# Approximate values from a learned model for real and hypothetical materials

Crystal  Functional  Volumetric mass density [g/cm³]
Si₁₀Se₉₀ glass  an ML model of a learned potential  3.78
30.7Al₂O₃–37.9MgO–31.4SiO₂ glass (mol%)  an ML model of a learned potential  2.72
non-crystalline Al-Si-La-O-N (cation ratio Al:Si:La = 49:40:11, N/(N+O) = 0.18)  an ML model of a learned potential  3.26
amorphous Si77La23 oxide  an ML model of a learned potential  3.17
amorphous As54Sc32Y7Sr7 oxynitride with 28% N  an ML model of a learned potential  4.27
amorphous Si85Sc15 oxide  an ML model of a learned potential  2.33
amorphous As38Sr37Ti25 oxide  an ML model of a learned potential  4.19
Si₀.₄₈Sc₀.₃₄Al₀.₁₈O₁.₂₄₄N₀.₃₃₁ glass  an ML model of a learned potential  3.01
Si₀.₈₉Sr₀.₀₈Al₀.₀₃O₀.₉₇₂N₀.₆₂₂ glass  an ML model of a learned potential  2.79
62.7SrO–11.2Y₂O₃–18.9SiO₂–7.1Sc₂O₃ glass (mol%)  an ML model of a learned potential  4.21
Si₀.₄₉La₀.₃₉Al₀.₁₂O₁.₂₄₈N₀.₃₃₂ glass  an ML model of a learned potential  4.38
Ta₀.₄₉Ge₀.₃₂Y₀.₁₉O₁.₄₅₉N₀.₄₆₁ glass  an ML model of a learned potential  6.09